Calculated results with some random noise added

Calculations on C on O's site next to La on Hf's site in HfO2 (Pca21) with approximate HSE06 yield a location of ε(+1/0) above the valence band edge of 3.81 eV.